* Zr4NiMo in I422: ML-DFT (r2SCAN) formation energy with spin-orbit coupling -0.11 eV/atom